Surrogate-model predictions

- HfO2 (Pca21, no. 29), diffusion of O-site N via O vacancies, polar orthorhombic, q = -1: surrogate DFT (r2SCAN) migration barrier 2.82 eV
- alpha-Al2O3 (R-3c, no. 167), As substitutional on O neighboring interstitial Ni: ML-estimated hybrid DFT (HSE06) complex binding energy (As_O[+1] + Ni_i[+2] → (As_O-Ni_i)[+3], positive means attraction) 0.31 eV
- alpha-quartz SiO2 (P3221, no. 154), interstitial Fe neighboring interstitial vanadium: surrogate hybrid DFT (HSE06) (remark: shallow levels aren't counted) (+4/+3) charge transition level above the VBM 0.37 eV
- ZnTe, interstitial Mn diffusion, q = +2: estimated DFT (r2SCAN) migration barrier 0.61 eV
- Sc2O3 (Ia-3, no. 206), interstitial Sb diffusion, bixbyite, q = +3: ML-predicted DFT (r2SCAN) migration barrier 1.87 eV
- rutile TiO2 (P42/mnm), Mg on Ti's site next to interstitial Cr: ML-hybrid DFT (HSE06) complex binding energy (Mg_Ti[−2] + Cr_i[0] → (Mg_Ti-Cr_i)[−2], positive means attraction) 0.23 eV
- GaAs, diffusion of As-site C via As vacancies, q = -2: estimated hybrid DFT (HSE06) migration barrier 2.74 eV
- ZrO2 (P42/nmc, no. 137), interstitial Si diffusion, tetragonal, q = 0: ML-predicted DFT (r2SCAN) migration barrier 1.42 eV